ML-r2SCAN predicts that trigonal Fe$_{12}$P$_5$ (iron phosphide) [P$\bar{3}$1m, #162] has a predicted band gap E$_g$ of 0.00 eV.
ML-r2SCAN gives ZnCoF3 [Pmn21] a predicted band gap E$_g$ of 1.04 eV.